ScSb (100)/PtCoO2 (01-12) stack by ML-r2SCAN+rVV10 → work function difference (ScSb minus PtCoO2) -0.80 eV
In3RhS4SrTe18Y10 (P21/m, #11) by ML-r2SCAN with spin–orbit coupling → hole-band spin splitting 0.00 meV
Al12CoMn (Amm2, #38) by ML-r2SCAN → ρλ 27.7 ×10⁻¹⁶ Ω m²
GaInS3TeZn (P1, #1) by ML-r2SCAN+rVV10 → Pugh ratio (K/G) 1.87
Co9GaW2 (P4/mmm, #123) by ML-r2SCAN → highest plasma frequency ωp in any direction 3.38 eV
CrHfZr (P-62m, #189) by ML-r2SCAN → lowest bulk plasmon energy 15.4 eV
Na2CuHgF8 (Pmm2) by ML-r2SCAN → net magnetization 0.029 T
FeSbO(PO4) (P212121) by ML-r2SCAN+U+rVV10 → max. atomic moment 3.39 μ_B